Compound; Symmetry; System; Theory; Energy cost of swapping two nearby atoms [eV]
RuV; Cmmm; interchange of one Ru atom and one V atom, charge: 0; ML-r2SCAN meta-GGA; 0.9
Sc2NiAuC; P4/mmm; Ni and Au on each other's sites, charge: 0; ML-r2SCAN meta-GGA; 1.7
AlCd2AgS4; I4/m; interchange of one Ag atom and one Cd atom, charge: 0; ML-r2SCAN meta-GGA; 0.4
Ni2AlSb; Fm-3m; interchange of one Ni atom and one Al atom, charge: 0; ML-r2SCAN meta-GGA; 1.3
Ag3Ca6Ge5; Cm; interchange of one Ag atom and one Ge atom, charge: 0; ML-r2SCAN meta-GGA; 0.2
CoGa11Nb2Mn4Ta; Amm2; interchange of one Ga atom and one Mn atom, charge: 0; ML-r2SCAN meta-GGA; 0.8
Nb2SiO6; P42/mnm; Nb and Si on each other's sites, charge: 0; ML-r2SCAN+U; 0.8
Ca4Nb2O9; P21/c; Ca and Nb on each other's sites, charge: 0; ML-r2SCAN meta-GGA; 2.1